Estimates, from a fitted model

Each compound, then its ML-estimated band gap [electron volts]
Rb6BeGeSe7H2: 2.44
Zn0.91SeHg0.09: 2.04
ErNaP2S6: 2.72
Cs3Al6BrO10: 6.18
Nd2Se0.3S0.7O2: 3.78
aluminum palladium oxide Al0.03Pd0.97O: 0.89
CdRb2Se4Si: 2.73
potassium cadmium magnesium phosphide KCd0.75Mg0.25P: 1.26
rubidium ruthenium bromide Rb2RuBr6: 1.49
K-Be-Bi compound KBeBi: 0.54
Ir0.4Ru0.6Se2: 0.74
calcium barium phosphide Ca2BaP2: 2.16
cesium magnesium gallium oxide CsMg4Ga5O12: 4.74
MgAs2PbO7: 4.12
Ag3OBr0.2I0.8: 1.24
Zn3B2Se6 (C2/c): 2.67